Approximate values from a learned model (not calculations).

GaAs0.25Sb0.75/In0.5Ga0.5Sb on In0.125Al0.875Sb(001)
functional: ML-HSE06+SOC
remark: this method failed a lab check
VBM of GaAs0.25Sb0.75 relative to In0.5Ga0.5Sb: -0.04 eV

interface of ZnSe with In0.0625Al0.4375Ga0.5As0.1875P0.8125, (001) orientation, at the in-plane lattice constant of GaAs0.375P0.625
functional: ML-HSE06+SOC
remark: this method failed a lab check
VBM of ZnSe relative to In0.0625Al0.4375Ga0.5As0.1875P0.8125: -0.23 eV

interface of GaAs with Hg0.125Mg0.875S, (001) orientation, at the in-plane lattice constant of In0.1875Al0.25Ga0.5625As0.4375P0.5625
functional: ML-HSE06+SOC
remark: this method failed a lab check
VBM of GaAs relative to Hg0.125Mg0.875S: 2.07 eV

In0.75Al0.25As/InP on In0.875Al0.125As(001)
functional: ML-HSE06+SOC
remark: this method failed a lab check
VBM of In0.75Al0.25As relative to InP: 0.20 eV

interface of AlAs0.3125P0.6875 with AlAs0.25P0.75, (001) orientation, at the in-plane lattice constant of Al0.8125Ga0.1875P
functional: ML-HSE06+SOC
remark: this method failed a lab check
VBM of AlAs0.3125P0.6875 relative to AlAs0.25P0.75: 0.05 eV

interface of AlP0.9375Sb0.0625 with Al0.125Ga0.875As0.5P0.5, (001) orientation, at the in-plane lattice constant of AlP
functional: ML-HSE06+SOC
remark: this method failed a lab check
VBM of AlP0.9375Sb0.0625 relative to Al0.125Ga0.875As0.5P0.5: -0.50 eV

interface of In0.5625Ga0.4375P with Al0.4375Ga0.5625As, (001) orientation, at the in-plane lattice constant of InP
functional: ML-HSE06+SOC
remark: this method failed a lab check
VBM of In0.5625Ga0.4375P relative to Al0.4375Ga0.5625As: -0.21 eV

interface of Al0.875Ga0.125P with In0.125Ga0.875As, (110) orientation, at the in-plane lattice constant of Ge0.875Sn0.125
functional: ML-HSE06+SOC
remark: this method failed a lab check
VBM of Al0.875Ga0.125P relative to In0.125Ga0.875As: -0.79 eV

interface of Cd0.0625Mg0.9375S with In0.3125Al0.6875As0.125P0.875, (110) orientation, at the in-plane lattice constant of GaAs
functional: ML-HSE06+SOC
remark: this method failed a lab check
VBM of Cd0.0625Mg0.9375S relative to In0.3125Al0.6875As0.125P0.875: -1.92 eV

interface of GaAs0.375P0.625 with AlAs0.375P0.625, (001) orientation, at the in-plane lattice constant of GaAs
functional: ML-HSE06+SOC
remark: this method failed a lab check
VBM of GaAs0.375P0.625 relative to AlAs0.375P0.625: 0.60 eV

interface of GaP0.375Sb0.625 with Cd0.1875Mg0.8125S, (001) orientation, at the in-plane lattice constant of GaAs
functional: ML-HSE06+SOC
remark: this method failed a lab check
VBM of GaP0.375Sb0.625 relative to Cd0.1875Mg0.8125S: 2.54 eV

interface of Al0.8125Ga0.1875As0.375Sb0.625 with AlAs0.375Sb0.625, (001) orientation, at the in-plane lattice constant of InAs
functional: ML-HSE06+SOC
remark: this method failed a lab check
VBM of Al0.8125Ga0.1875As0.375Sb0.625 relative to AlAs0.375Sb0.625: 0.10 eV

interface of InAs0.5P0.3125Sb0.1875 with Al0.25Ga0.75Sb, (001) orientation, at the in-plane lattice constant of GaSb
functional: ML-HSE06+SOC
remark: this method failed a lab check
VBM of InAs0.5P0.3125Sb0.1875 relative to Al0.25Ga0.75Sb: -0.38 eV

interface of Al0.4375Ga0.5625As with In0.5Al0.5As0.3125P0.6875, (001) orientation, at the in-plane lattice constant of In0.125Ga0.875P
functional: ML-HSE06+SOC
remark: this method failed a lab check
VBM of Al0.4375Ga0.5625As relative to In0.5Al0.5As0.3125P0.6875: 0.30 eV

interface of Al0.5625In0.4375As0.0625Sb0.9375 with AlSb, (001) orientation, at the in-plane lattice constant of InP
functional: ML-HSE06+SOC
remark: this method failed a lab check
VBM of Al0.5625In0.4375As0.0625Sb0.9375 relative to AlSb: 0.30 eV

interface of Zn0.6875Mg0.3125S0.1875Se0.8125 with Al0.0625Ga0.9375As0.875Sb0.125, (001) orientation, at the in-plane lattice constant of In0.875Al0.125P
functional: ML-HSE06+SOC
remark: this method failed a lab check
VBM of Zn0.6875Mg0.3125S0.1875Se0.8125 relative to Al0.0625Ga0.9375As0.875Sb0.125: -1.38 eV

interface of GaAs with InAs, (001) orientation, at the in-plane lattice constant of InAs
functional: ML-HSE06+SOC
remark: this method failed a lab check
VBM of GaAs relative to InAs: 0.32 eV

interface of Si with Zn0.8125Mg0.1875Se, (110) orientation, at the in-plane lattice constant of Ge
functional: ML-HSE06+SOC
remark: this method failed a lab check
VBM of Si relative to Zn0.8125Mg0.1875Se: 1.08 eV

interface of Si0.6875Ge0.3125 with Si0.5Ge0.5, (001) orientation, at the in-plane lattice constant of Si0.75Ge0.25
functional: ML-HSE06+SOC
remark: this method failed a lab check
VBM of Si0.6875Ge0.3125 relative to Si0.5Ge0.5: -0.19 eV

interface of In0.5625Ga0.4375P with Zn0.4375Hg0.5625S0.6875Se0.3125, (001) orientation, at the in-plane lattice constant of GaAs
functional: ML-HSE06+SOC
remark: this method failed a lab check
VBM of In0.5625Ga0.4375P relative to Zn0.4375Hg0.5625S0.6875Se0.3125: 0.22 eV

In0.8125Ga0.1875As/Hg0.3125Cd0.5625Mg0.125S on InAs(001)
functional: ML-HSE06+SOC
remark: this method failed a lab check
VBM of In0.8125Ga0.1875As relative to Hg0.3125Cd0.5625Mg0.125S: 0.94 eV

interface of In0.1875Ga0.8125As0.6875Sb0.3125 with GaAs0.125Sb0.875, (001) orientation, at the in-plane lattice constant of InP
functional: ML-HSE06+SOC
remark: this method failed a lab check
VBM of In0.1875Ga0.8125As0.6875Sb0.3125 relative to GaAs0.125Sb0.875: -0.43 eV

interface of Zn0.6875Mg0.3125S0.125Te0.875 with Zn0.5Mg0.5S0.25Te0.75, (001) orientation, at the in-plane lattice constant of GaAs
functional: ML-HSE06+SOC
remark: this method failed a lab check
VBM of Zn0.6875Mg0.3125S0.125Te0.875 relative to Zn0.5Mg0.5S0.25Te0.75: 0.22 eV

interface of In0.75Al0.25P with In0.375Al0.625As0.125P0.875, (001) orientation, at the in-plane lattice constant of In0.4375Al0.5625As
functional: ML-HSE06+SOC
remark: this method failed a lab check
VBM of In0.75Al0.25P relative to In0.375Al0.625As0.125P0.875: -0.01 eV